Calculated results with some random noise added

1. 4H-SiC (No. 186), Zn_i migration, charge state +2: approximate r²SCAN migration energy in the (0 0 1) plane 1.04 eV
2. alpha-Al2O3 (No. 167), carbon–hafnium defect pair (C_Al–Hf_Al): approximate HSE (remark: C_Al–Hf_Al(0) has rearranged away from the named sites; C_Al–Hf_Al(-2) has rearranged away from the named sites) charge-state transition level (0/−2) referenced to the VBM 5.85 eV
3. 2H-WSe2 (P63/mmc), Re on W's site next to a vacancy of W: approximate HSE (remark: the donor level of Re_W is probably too deep) association energy ((Re_W-V_W)′ formed from Re_W^• + V_W′′, positive means attraction) 1.3 eV
4. β-Ga2O3, hafnium–silicon defect pair (Hf_Ga–Si_Ga): approximate HSE association energy (neutral defects, positive means attraction) -0.29 eV
5. zincblende GaAs (No. 216), beryllium–silicon defect pair (Be_Ga–Si_As): approximate HSE acceptor ionization energy (0/−1) 0.45 eV
6. cubic Y2O3, hafnium–hafnium defect pair (Hf_Y–Hf_Y): approximate HSE association energy (neutral defects, positive means attraction) 0.55 eV
7. zincblende AlAs, oxygen–tellurium defect pair (O_As–Te_As): approximate HSE association energy ((O_As-Te_As)^•• formed from O_As^• + Te_As^•, positive means attraction) -0.23 eV
8. monoclinic ZrO2 (P21/c), Sr on Zr's site next to a vacancy of O: approximate HSE (remark: the host may rearrange around Sr_Zr(0)) association energy (neutral defects, positive means attraction) 7.32 eV
9. BN (No. 216), carbon–carbon defect pair (C_N–C_N): approximate HSE charge-state transition level (+1/0) referenced to the VBM 0.08 eV
10. monoclinic HfO2 (No. 14), nitrogen–silicon defect pair (N_O–Si_Hf): approximate HSE association energy ((N_O-Si_Hf)^•• formed from N_O^•• + Si_Hf^×, positive means attraction) 2.21 eV
11. wurtzite AlN (No. 186), zirconium–zirconium defect pair (Zr_Al–Zr_Al): approximate HSE association energy ((Zr_Al-Zr_Al)′′ formed from Zr_Al′ + Zr_Al′, positive means attraction) 1.62 eV
12. wurtzite GaN (No. 186), Ag_i migration, charge state +1: approximate r²SCAN migration energy in the (0 0 1) plane 0.52 eV